Neural-network predictions for known or invented materials (not calculations):

Within ML-r²SCAN shifted to the HSE06 gap, rhombohedral RaCd(TeO₄)₂ [R3̄] is found to have a photon energy at which the direct absorption coefficient reaches 10 μm⁻¹ of 4.87 eV.
tetragonal Sr₂Ca₃S₄Br₂ [I4/mmm] was studied in ML-r²SCAN shifted to the HSE06 gap, where its photon energy at which the direct absorption coefficient reaches 10 μm⁻¹ equals 4.85 eV.
RaCo(SeO4)2 [R-3] was studied in ML-r²SCAN+U shifted to the HSE06 gap, where its photon energy at which the direct absorption coefficient reaches 10 μm⁻¹ equals 5.92 eV.
orthorhombic PtCo₂F₆ [Pnnm] was studied in ML-r²SCAN+U shifted to the HSE06 gap, where its photon energy at which the direct absorption coefficient reaches 10 μm⁻¹ equals 4.42 eV.
Within ML-r²SCAN+rVV10 shifted to the HSE06 gap, orthorhombic ordered Sr₀.₇₅Ca₀.₂₅Te [Cmmm] is found to have a photon energy at which the direct absorption coefficient reaches 10 μm⁻¹ of 3.37 eV.
Within ML-r²SCAN shifted to the HSE06 gap + SOC, orthorhombic Rb₃IrF₆ [Immm] is found to have a photon energy at which the direct absorption coefficient reaches 10 μm⁻¹ of 8.20 eV.
Sr5In4Te4Se7 [Imm2] was studied in ML-r²SCAN+rVV10 shifted to the HSE06 gap, where its photon energy at which the direct absorption coefficient reaches 10 μm⁻¹ equals 2.97 eV.
Ba2InAlTe5 [Cmc21] was studied in ML-r²SCAN+rVV10 shifted to the HSE06 gap, where its photon energy at which the direct absorption coefficient reaches 10 μm⁻¹ equals 2.34 eV.
Within ML-r²SCAN+U shifted to the HSE06 gap, triclinic PdCrSF₅ [P1] is found to have a photon energy at which the direct absorption coefficient reaches 10 μm⁻¹ of 2.60 eV.
tetragonal YZn₂CuSnP₄ [I4̄2d] was studied in ML-r²SCAN+rVV10 shifted to the HSE06 gap, where its photon energy at which the direct absorption coefficient reaches 10 μm⁻¹ equals 2.00 eV.
monoclinic K₆Rb₅Na₉Sb₁₀O₂₅ [P2₁/c] was studied in ML-r²SCAN shifted to the HSE06 gap, where its photon energy at which the direct absorption coefficient reaches 10 μm⁻¹ equals 4.15 eV.
orthorhombic Fe₂Bi₇Te₁₀P₃S₉ [Pnma] was studied in ML-r²SCAN+rVV10 shifted to the HSE06 gap, where its photon energy at which the direct absorption coefficient reaches 10 μm⁻¹ equals 1.88 eV.